formula; space group; case; method; remark; result
Si2Ni2GeO8; P-1; -; ML-r2SCAN+U, with HSE06's ε∞; -; static dielectric constant 7.4
CuK2P2O7; P-42_1m; H interstitial (H_i); ML-HSE06; further charges may be stable; transition level above valence band (+1/0) 2.67 eV
Ga2RuCo; Fm-3m; -; ML-r²SCAN; -; shear modulus 97 GPa
Zn2Ir5Zr6(010) surface; C2/m; -; ML-BEEF-vdW, on RPBE's structures; -; adsorption energy of O by BEEF-vdW -2.41 eV
Sn4RbGeAs2I5(010) surface; P2_1/c; -; ML-r²SCAN; -; ionization energy 4.83 eV
amorphous Ga81Si19 oxide; -; -; ML-r2SCAN+rVV10; a learned potential made the glass; formation energy -2.19 eV/atom
YKSiS4; P2_1; -; ML-r²SCAN; without LO-TO splitting; highest zone-center phonon 569 cm⁻¹
ZnGeAsP; I2_12_12_1; P vacancy (VP); ML-HSE06; further charges may be stable; transition level above valence band (0/-1) 0.63 eV